Predictions of a model fitted to DFT for materials that may not exist (not calculations):

ML-r²SCAN predicts that Zn₃Rh₂Ag [I422, #97] has a Drude plasma frequency of 4.76 eV.

ML-r²SCAN gives the interface between Mn₃Ru and a-HfO₂ (remark: a learned potential made the glass) an unrelaxed work of separation of 2.52 J/m2.

ML-r2SCAN with hybrid band edges predicts that amorphous Ti0.9Y0.1O1.95 on GaN (remark: a learned potential made the glass; this method failed a lab check) has an electron barrier height of 0.66 eV.

ML-r2SCAN+rVV10 gives an I4̄3m Ca₄Al₆O₁₃ (100)/F4̄3m CuBr (110) junction (remark: this method failed a lab check) a work of separation per unit area of 0.62 J/m2.

ML-HSE06 + SOC predicts that In0.5Al0.5P/GaAs on InP(001) (remark: this method failed a lab check) has a valence-band edge of In₀.₅Al₀.₅P above that of GaAs of -0.72 eV.

ML-r2SCAN with HSE06 band edges predicts that ErSi on InGaP2(110) (remark: this method failed a lab check; 4f levels left out) has a Schottky barrier Φ_n of 0.71 eV.

ML-r2SCAN+rVV10 gives the (110) face of Sc₂MgGa [Fm3̄m, #225] an E_surf of 1.33 J/m2.

ML-r2SCAN+rVV10 predicts that the (010) face of SeWO₄ [Cc, #9] has an E_surf of 0.66 J/m2.